In place of calculations or measurements, all entries below give a machine-learned model's estimate of what the named method would yield. Some random noise has been added.

For reference, the ML-predicted r2SCAN work of separation (relaxed separated slabs minus the joined interface, per unit area, with the impurity on its preferred side) for the Co(0001)-on-zircon-type ScPO4(100) interface carrying N at a coverage of 0.57 ML (remark: not checked against measurements) is 0.2 J/m2.
The pair dissociation energy (energy needed to split the neutral pair into isolated neutral defects) obtained with ML-predicted HSE06 for the Ge_B substitutional defect in the first coordination shell of the Se_As substitutional defect in zinc-blende BAs is 0.5 eV.
The table lists the ML-predicted HSE06 neutral-state binding energy for a single Ag atom replacing Mg with vanadium at an interstitial site as its nearest neighbour in MgO (Fm-3m) as 5.9 eV.
For the 1NN complex of interstitial Ag with Ti on the Zn sublattice in InGaZnO4, the neutral-pair binding energy (positive when the pair is more stable than its separate neutral parts) at the ML-predicted HSE06 level of theory is -0.6 eV.
In the case of Al substituting for Si placed at the HfGe-on-Si(001) interface (remark: an idealized interface), the interfacial dopant segregation energy from ML-predicted r2SCAN is about -1.2 eV.
For a system consisting of zircon, ZrSiO4 containing an empty Si lattice site and As on the Zr sublattice as nearest neighbours, the ML-predicted HSE06 neutral complex binding energy is 5.5 eV.
Result for a substitutional In atom adjacent to Sn at a site normally held by Si in Si (remark: all defects neutral), ML-predicted HSE06 level, pair binding energy: 0.0 eV.
For the binding energy (cost of moving the two defects far apart, all species neutral) of a pair of adjacent defects in SiGe comprising substitutional Bi on the Ge site and the V_Si defect, ML-predicted HSE06 yields 1.81 eV.
In this work, the binding energy (neutral pair relative to its separate neutral parts, positive if bound) for a complex of an interstitial W atom and the V_Ge defect at nearest-neighbour separation in SiGe, ordered as zinc blende (the real alloy is random) at the ML-predicted HSE06 level is 2.9 eV.
The predicted interstitial binding energy (relative to the existing neutral cluster and a distant neutral interstitial, positive if bound) for interstitial O added to a vacancy decorated with four B on adjacent substitutional sites in Si (Fd-3m), using ML-predicted HSE06, is 1.9 eV.
